Machine-learning estimates for materials that may not exist:

compound & space group & case & functional & remark & result \\
\hline
1L PtS$_{2}$ contacted by Au(100) & - & - & ML-r2SCAN+rVV10 with HSE06 band edges & this method failed a lab check & Φ$_{Bn}$ 0.91 eV \\
RhSn/Cd$_{2}$SeTe(001) Schottky contact & - & - & ML-r2SCAN with HSE06 band edges & this method failed a lab check & Φ$_{Bn}$ 0.08 eV \\
CeO$_{2}$(111) (fluorite type) covered by Fe(110) & - & - & ML-r2SCAN+rVV10 with HSE06 band edges & - & Φ$_{Bn}$ 0.72 eV \\
As4S4 & P21/c & interstitial H & an ML model of the study of a defect (r2SCAN+rVV10, against HSE06's band edges) & further charges may be stable & defect formation enthalpy at mid-gap E$_{F}$ under the growth conditions most favourable to the defect 1.54 eV \\
Na$_{2}$TlCrF$_{8}$ & #65 & - & ML-r2SCAN+U & - & electron effective mass m* 1.01 m_e \\
NaCl(001) (rock salt type) covered by Zn(0001) & - & - & ML-r2SCAN+rVV10 with HSE06 band edges & - & Φ$_{Bn}$ 3.07 eV \\
ordered BeGeAs$_{0.5}$P$_{1.5}$ & #5 & Be vacancy hopping, ion charge: 2, path: the easiest & ML-r2SCAN on a learned potential's paths & - & diffusion barrier 2.14 eV \\
InAs/Mg$_{0.875}$Zn$_{0.125}$S heterojunction on InP(001) & - & - & ML-HSE06+SOC & this method failed a lab check & barrier height for electrons going from InAs to Zn$_{0.125}$Mg$_{0.875}$S 1.29 eV \\
LaPb$_{3}$/GaN(10$\bar{1}$0) Schottky contact & - & - & ML-r2SCAN with HSE06 band edges & this method failed a lab check & Φ$_{Bn}$ 0.92 eV \\
monolayer PtSe2 on IrTe2 & - & - & ML-r2SCAN+rVV10 & - & unrelaxed W$_{sep}$ 0.38 J m-2 \\
Zn$_{3}$Sn & #225 & - & ML-r2SCAN & - & formation energy from the elements 0.21 eV per atom \\
La$_{2}$MgZnS$_{5}$ & #36 & - & ML-HSE06 & - & high-frequency dielectric constant 6.30 \\
1L PbI$_{2}$ contacted by Ti$_{2}$CCl$_{2}$ & - & - & ML-r2SCAN+rVV10 with HSE06 band edges & this method failed a lab check & Φ$_{Bn}$ 0.56 eV \\
amorphous Co$_{79}$Zr$_{11}$Si$_{10}$ (at.%) & - & - & ML-r2SCAN & a learned potential made the glass & formation energy -0.08 eV per atom \\
Ru$_{2}$P/BeTe(001) Schottky contact & - & - & ML-r2SCAN & - & interface energy E$_{int}$ 1.06 J m-2 \\
AgSbO3/SrGeO3 on AgNbO3(001) & - & - & an ML model of a dielectric-dependent hybrid+SOC & this method failed a lab check & barrier height for holes going from AgSbO$_{3}$ to SrGeO$_{3}$ 0.42 eV \\